Machine-learning estimates for known or invented materials (not simulated directly):

formula  symmetry  method  ε(0)
ScTlO3  Pc  ML-DFT (r2SCAN)  24.7
Cd2HgTe3  Cc  ML-DFT (r2SCAN)  14.0
Ca12HgO13  I4/m  ML-DFT (r2SCAN)  17.0
ZrTh9Te6SeO13  I4/mmm  ML-PBEsol+U  26.3
Sc6MgSiO12  P-1  ML-DFT (r2SCAN)  15.5
WNiCdBaO6  F-43m  ML-r²SCAN+U, with HSE06's ε∞  28.5
Sc3MgGeN5  Cmc21  ML-DFT (r2SCAN)  25.7
AlBiSr2O6  I4/m  ML-hybrid DFT (HSE06)  20.3
C5H4BrClCuN  Cm  ML-r²SCAN and r²SCAN+rVV10  4.63
Mn2HfSe4  P2/m  ML-r²SCAN and r²SCAN+rVV10  27.9
BaNa2Li2B2N4  P21  ML-DFT (r2SCAN)  11.5
Y2Ti3N6  R-3c  ML-DFT (r2SCAN)  180